Learned estimates of DFT results for materials that may not exist.

We ran ML-r2SCAN+rVV10 with HSE06 band edges on the titanium(10-11)–single-layer platinum diselenide interface (remark: this method failed a lab check) and found that its electron injection barrier is 1.7 eV.